None of the values below was calculated or measured; each is a machine-learned estimate of what the named method would yield. Some random noise has been added.

In the ML-predicted r2SCAN description of an interface holding C at 1/4 monolayer coverage between Cu(111) and B-ended rhenium diboride-type ReB2(0001) (remark: not checked against measurements), the relaxed film-substrate work of separation is 1.65 J/m².
In the case of the interface between Ag(111) and matlockite-type LaOBr(001) containing 9.3 B atoms per square nanometre (remark: not checked against measurements), the work of separation from ML-predicted r2SCAN is about 0.0 J/m2.
ML-predicted HSE06 | B at a site normally held by Si with one Co atom in place of a host Si atom as its nearest neighbour in SiGe, ordered as zinc blende (the real alloy is random) (remark: all defects neutral) | defect-pair binding energy | about 0.20 eV
The bulk-to-interface transfer energy (dopant energy at the best interface site minus that in the semiconductor) for substitutional B on the Si site at the Nb3Ge (A15)/SiGe(110) interface (remark: an idealized interface), according to ML-predicted r2SCAN, is about -0.7 eV.
The ML-predicted HSE06 prediction for the pair binding strength (energy by which the neutral pair lies below its separate neutral constituents) of a complex of the In_Ge substitutional defect and substitutional P on the Si site at nearest-neighbour separation in SiGe, ordered as zinc blende (the real alloy is random) is 2.1 eV.
At the ML-predicted r2SCAN level, the energy of segregation (dopant at the optimal interface site minus dopant in the semiconductor) for one Fe atom in an interstitial position at the boundary between SiGe(001) and a film of GdSi (remark: an idealized interface) is about -3.5 eV.
Within ML-predicted HSE06, the pair stabilization energy (energy saved by combining two neutral defects into a neutral complex) for one Na atom in place of a host Ga atom paired with the Se_N substitutional defect at nearest-neighbour distance in wurtzite GaN comes to about 3.5 eV.
Result for Si containing the Ti interstitial and a single Sc interstitial as nearest neighbours, ML-predicted HSE06 level, binding energy (drop in energy from two distant neutral defects to one neutral pair): 1.2 eV.
ML-predicted r2SCAN puts the dopant segregation energy for interstitial Ag where Ta meets Ge(111) (remark: an idealized interface) at -1.9 eV.
For a system consisting of Re on the Mo sublattice adjacent to a single H adatom in monolayer MoS2, the ML-predicted HSE06 association energy (energy released on pairing, with all species neutral) is 1.70 eV.
ML-predicted HSE06 predicts the pairing energy (isolated neutral defects minus neutral pair, positive if bound) for substitutional Zr on the Sr site paired with one C atom in an interstitial position at nearest-neighbour distance in SrTiO3 to be 3.7 eV.
For the pair binding energy (neutral charge states, negative if unbound) for Te substituting for O in the first coordination shell of an empty Ce lattice site in fluorite CeO2, the ML-predicted HSE06 value is 7.0 eV.
In ML-predicted HSE06, the pair binding energy associated with the nearest-neighbour configuration of a single Cl interstitial and the Na_Ge substitutional defect in GeO2 (P42/mnm) (remark: all defects neutral) is 3.3 eV.
The short answer is that the ML-predicted HSE06 pairing energy (isolated neutral defects minus neutral pair, positive if bound) for an interstitial Au atom directly beside the Ti interstitial in zinc-blende BAs is 1.68 eV.
